# Machine-learning estimates for materials that may not exist (not calculations)

With ML-r2SCAN meta-GGA, we obtain for amorphous W0.65Ni0.29Al0.06 (remark: a learned potential made the glass) a density of 15.85 g/cm³.
With ML-r²SCAN+rVV10, we obtain for amorphous Sb28As12In10Te50 (remark: a learned potential made the glass) a density of 5.81 g/cm³.
Calculations on amorphous Al0.7Si0.04Te0.18S0.08 with ML-r²SCAN+rVV10 (remark: a learned potential made the glass) yield a density of 3.57 g/cm³.
With ML-r²SCAN+rVV10, we obtain for amorphous Nb64W15Ti13Si8 oxide (remark: a learned potential made the glass) a density of 4.14 g/cm³.